AlRu7 [P-6m2], neutral aluminum vacancy, Al-rich
functional: ML-r²SCAN
formation energy: 3.2 eV

KBa3Ca2H11 [Pmn21]
functional: ML-r²SCAN
shear modulus: 19 GPa

YSc2Au3 [P4/mmm], (110) surface
functional: ML-r²SCAN
surface energy: 1.2 J/m2

C16K15O4PS [P-1]
functional: ML-r2SCAN+rVV10
estimated band gap: 1.8 eV